Estimated by a model fitted to DFT

Compound & Functional & W_sep [J/m^2] \\
\hline
cubic InSb(100) deposited on rock-salt LiH(100) & surrogate r²SCAN+rVV10 & 0.39 \\